Estimates for ideal, clean interfaces

Formula & Theory & W_sep [J/m^2] \\
\hline
Li3Sb (100) [Fm-3m] deposited on Zn2V2O7 (110) [C2/m] & estimated r²SCAN+rVV10 & 1.29 \\